Machine-learning estimates, not calculations

compound & symmetry & system & theory & remark & result \\
\hline
4H-SiC & P63mc & fluorine on the carbon site beside a gold atom occupying a carbon site & ML-HSE06 & shallow levels aren't counted & +1/0 thermodynamic level (from VBM) 1.36 eV \\
baddeleyite-type HfO2 & - & complex of an empty O lattice site and one Li atom in place of a host Hf atom at nearest-neighbour separation & estimated HSE06 & shallow levels aren't counted & ε(-1/-2) above the valence band maximum 4.77 eV \\
α-Al2O3 & - & Cl_O-Cu_i complex & surrogate HSE06 & shallow levels aren't counted & transition level above valence band (+4/+3) 0.51 eV \\